Output of a DFT surrogate for materials that may not exist:

| crystal | symmetry | functional | bulk modulus [GPa] |
|---|---|---|---|
| monoclinic O<sub>5</sub>Pd<sub>2</sub>Rb<sub>2</sub> | C2/m | ML-r2SCAN meta-GGA | 54 |